Rough figures, taken from calculations and perturbed at random

We ran approximate HSE06 on the Al_Hf-Sr_Hf pair in HfZrO4 (space group Pc) (an ordered alloy) (remark: the host may rearrange around Al_Hf–Sr_Hf(-1)) and found that its binding energy (positive if they attract) (Al_Hf(-1) + Sr_Hf(0) → Al_Hf–Sr_Hf(-1)) is 1.63 eV.